These calculated values have been blurred a little, so none is exact.

Checked the approximate r2SCAN interfacial segregation energy relative to bulk Si$_{0.5}$Ge$_{0.5}$ for substitutional Al on Ge or Si sites at the Si$_{0.5}$Ge$_{0.5}$/Si(110) interface (1.19·10¹⁴ at./cm²) (remark: the alloy is an ordered stand-in) and got 0.08 eV.
For bismuth (0001)/O-terminated delafossite-type PdCoO$_2$ (0001) (remark: this method failed its lab check), approximate r2SCAN+rVV10 gives the ideal work of separation as 1.8 J/m2.
Q: What is the approximate r2SCAN+rVV10 with HSE06 band edges valence-band edge of the bottom layer above that of the top layer for BiOI on In2Se3-oct (remark: this method failed a lab check: barrier for holes)? A: -0.04 eV.
Note on Fe migration by the interstitial mechanism in GeO2 (P42/mnm, rutile, charge +3, unpaired electrons: 1) (remark: By the program's test, r2SCAN's top is a crossing of two electronic states, and not a smooth saddle; If the spin changes on the way, to 3 unpaired electrons, the barrier in r2SCAN in the smaller cell could be as low as 1.03 eV; If the spin changes on the way, to 5 unpaired electrons, the barrier in r2SCAN could be as low as 0.42 eV; In HSE06 the form with 5 unpaired electrons is 0.19 eV lower, and its own barrier is 0.32 eV): migration energy barrier along the [0 0 1] direction with approximate r2SCAN is 1.29 eV.
Our approximate r2SCAN+rVV10 estimate of the ideal work of separation for the hexagonal boron nitride (0001)/tetragonal copper aluminum disulfide (101) interface is 0.37 J/m2.
At the approximate r2SCAN level, the ε(2+/1+) − E$_v$ for the Nb-Si pair (Nb$_{\mathrm{Zr}}$–Si$_{\mathrm{Zr}}$) in monoclinic ZrO$_2$ is 0.63 eV.
Using approximate r2SCAN, we find that the binding energy E$_b$ (B$_{\mathrm{Ga}}^{0}$ + S$_{\mathrm{As}}^{1+}$ -> (B$_{\mathrm{Ga}}$–S$_{\mathrm{As}}$)$^{1+}$, isolated defects minus complex) for B on Ga's site next to S on As's site in zinc-blende GaAs (F-43m) is about -0.5 eV.
Approximate r2SCAN | Mn in place of Al or Ga at the interface of Al0.5Ga0.5As on GaAs(001) (1.56×10¹⁴ per cm²) | interfacial segregation energy relative to bulk GaAs | 0.0 eV
With approximate r2SCAN, the Q$_d$ for diffusion of Ni-site Nb via Ni vacancies in fcc Ni (No. 225) is 2.95 eV.
Based on approximate r2SCAN, the energy of an interstitial in Si$_{0.5}$Ge$_{0.5}$ away from the interface, relative to the main interface site for the copper interstitial defect at the interface formed by Si$_{0.5}$Ge$_{0.5}$ on the (001) face of silicon (1.69·10¹⁴ at./cm²) (remark: another sort of site lies lower; the alloy is an ordered stand-in) is estimated at 0.3 eV.
Within the approximate HSE06+SOC approximation, the conduction-band edge of the second layer above that of the first layer for the interface of GaSb$_{0.5}$As$_{0.5}$ with AlSb$_{0.4375}$As$_{0.5625}$, strained to InP (110) takes the value 0.3 eV.
